Crystal & Functional & Density [g/cm³] \\
\hline
melt-quenched amorphous S-Si-Te-Sb (26 at.% Si, 9 at.% Te and 6 at.% Sb, balance S) & an ML model of a learned potential & 2.30 \\
amorphous Sb32Se21As11S36 & an ML model of a learned potential & 4.33 \\
melt-quenched amorphous SiAlTaON (26 at.% Si, 5.3 at.% Al, 3.9 at.% Ta, 55.1 at.% O and 9.7 at.% N) & an ML model of a learned potential & 3.03 \\
amorphous Si77Ta16Al7 oxynitride with 19% N & an ML model of a learned potential & 3.30 \\
melt-quenched amorphous silicon yttrium titanium oxide (Si$_{0.68}$Y$_{0.29}$Ti$_{0.03}$O$_{1.855}$) & an ML model of a learned potential & 3.08 \\
melt-quenched amorphous Ga-Ge-Sb-Si (22 at.% Ge, 15 at.% Sb and 13 at.% Si, balance Ga) & an ML model of a learned potential & 4.86 \\
amorphous Ta54Si30La16 oxide & an ML model of a learned potential & 5.65 \\
melt-quenched amorphous MgTaON (35 at.% Mg, 9.3 at.% Ta, 50.7 at.% O and 5 at.% N) & an ML model of a learned potential & 4.68 \\
melt-quenched amorphous silicon magnesium oxide (Si$_{0.76}$Mg$_{0.24}$O$_{1.76}$) & an ML model of a learned potential & 2.33 \\
melt-quenched amorphous silicon magnesium tantalum aluminum oxide (Si$_{0.47}$Mg$_{0.28}$Ta$_{0.14}$Al$_{0.11}$O$_{1.735}$) & an ML model of a learned potential & 3.41 \\
melt-quenched amorphous lanthanum silicon magnesium titanium oxide (La$_{0.53}$Si$_{0.21}$Mg$_{0.14}$Ti$_{0.12}$O$_{1.595}$) & an ML model of a learned potential & 5.03 \\
melt-quenched amorphous yttrium aluminum silicon oxide (Y$_{0.39}$Al$_{0.31}$Si$_{0.3}$O$_{1.65}$) & an ML model of a learned potential & 3.71 \\